ML estimates for known or invented materials (not first-principles results)

Within ML-DFT (r2SCAN), Cu2ZnGeSe4 (I-4) is found to have an ion-clamped dielectric constant (r²SCAN) of 12. InSc(BO3)2 (R-3) was studied in ML-hybrid DFT (HSE06), where its electronic dielectric constant equals 3.4. Sr(OH)I (P63mc) was studied in ML-DFT (r2SCAN), where its electronic dielectric constant equals 3.2. Zn2InNbN4 (I-42m) was studied in ML-DFT (r2SCAN), where its ion-clamped dielectric constant (r²SCAN) equals 7.0. Within ML-DFT (r2SCAN), Al3NbO6 (C2/m) is found to have an ion-clamped dielectric constant (r²SCAN) of 4.1. Within ML-hybrid DFT (HSE06), W2SeS3 (P-6m2) is found to have an electronic dielectric constant of 11. Within ML-r2SCAN and r2SCAN+rVV10, Cu2ReCl6 (C2/c) is found to have an electronic dielectric constant of 4.7. MgH2 (magnesium hydride) (Pnnm) was studied in ML-hybrid DFT (HSE06), where its electronic dielectric constant equals 3.7. Within ML-DFT (r2SCAN), LaBi3Te6 (C2/m) is found to have an ion-clamped dielectric constant (r²SCAN) of 15. Within ML-DFT (r2SCAN), Mg4OF6 (P4_2/nmc) is found to have an ion-clamped dielectric constant (r²SCAN) of 2.1. Within ML-r2SCAN and r2SCAN+rVV10, KP5O6(OH)4·2H2O (Aea2) is found to have an electronic dielectric constant of 2.3. Within ML-hybrid DFT (HSE06), TiZrVO5 (C2/c) is found to have an electronic dielectric constant of 5.4. Within ML-DFT (r2SCAN), K2TiF6 (potassium hexafluorotitanate) (Pca2_1) is found to have an electronic dielectric constant of 2.2. HgCr2S4 (R-3m) was studied in ML-hybrid DFT (HSE06), where its electronic dielectric constant equals 9. Within ML-DFT (r2SCAN), OsIrSiP7 (P1) is found to have an ion-clamped dielectric constant (r²SCAN) of 15. Within ML-hybrid DFT (HSE06), NiC2S2O6F6 (R-3) is found to have an electronic dielectric constant of 2.2.